Q: What does ML-DFT (r2SCAN) give for Re₂SiO₆ (No. 162)?
A: The bulk modulus is 329 GPa.

Task: estimate the ML-r2SCAN+rVV10 result for Ba5Ra14Pd4RhSe4 (P-3m1).
Answer: bulk modulus 14.3 GPa

Task: estimate the ML-DFT (r2SCAN) result for YPd₅Bi₄ (No. 164).
Answer: bulk modulus 92 GPa

Task: estimate the ML-r2SCAN+rVV10 result for Zn₂Co₃Ga₁₃ (No. 38).
Answer: bulk modulus 104 GPa

Q: What does ML-DFT (r2SCAN) give for Al6Ga6Pt6O (R-3m)?
A: The bulk modulus is 146 GPa.

Task: estimate the ML-DFT (r2SCAN) result for Ni₃S₂Al₄ (No. 139).
Answer: bulk modulus 51.7 GPa

Task: estimate the ML-DFT (r2SCAN) result for VNi12In3 (P4/mmm).
Answer: bulk modulus 185 GPa

Q: What does ML-DFT (r2SCAN) give for Nb₂RuZn (No. 123)?
A: The bulk modulus is 196 GPa.

Task: estimate the ML-DFT (r2SCAN) result for Al₅TaN₆ (No. 12).
Answer: bulk modulus 265 GPa

Task: estimate the ML-DFT (r2SCAN) result for Al₂TaO₅ (No. 1).
Answer: bulk modulus 216 GPa

Q: What does ML-DFT (r2SCAN) give for Ca₄Cu₃La (No. 25)?
A: The bulk modulus is 30.7 GPa.

Task: estimate the ML-r2SCAN+rVV10 result for TlTaF₆ (No. 166).
Answer: bulk modulus 27.7 GPa